Compound, Functional, Remark, Conduction band step from the first layer to the second layer [eV]
"junction between AlP and ZnxCd1−xS (x = 0.75), (001) orientation, at the in-plane lattice constant of In0.625Al0.375As", ML-HSE06 + SOC, this method failed a lab check, 0.07
"junction between In0.125Ga0.875As0.125Sb0.875 and AlxGa1−xSb (x = 0.75), (001) orientation, at the in-plane lattice constant of GaSb", ML-HSE06 + SOC, this method failed a lab check, 0.67
"junction between In0.75Ga0.25As0.375P0.625 and Al0.1875Ga0.8125As0.0625Sb0.9375, (110) orientation, at the in-plane lattice constant of InP", ML-HSE06 + SOC, this method failed a lab check, 0.59
"junction between Al0.6875Ga0.3125As0.375Sb0.625 and In0.8125Ga0.1875As0.625P0.375, (001) orientation, at the in-plane lattice constant of InP", ML-HSE06 + SOC, this method failed a lab check, -0.97
"junction between In0.625Al0.3125Ga0.0625As and In0.1875Al0.25Ga0.5625As0.3125Sb0.6875, (001) orientation, at the in-plane lattice constant of InP", ML-HSE06 + SOC, this method failed a lab check, 0.52
AlSb/In0.0625Ga0.9375As on In0.5625Al0.4375P(001), ML-HSE06 + SOC, this method failed a lab check, -0.21
"junction between Si1−xSnx (x = 0.125) and Ge1−xSnx (x = 0.0625), (001) orientation, at the in-plane lattice constant of Ge", ML-HSE06 + SOC, this method failed a lab check, 0.44
"junction between Cd0.8125Mg0.1875S0.375Se0.625 and MgSe, (001) orientation, at the in-plane lattice constant of InP", ML-HSE06 + SOC, this method failed a lab check, 1.09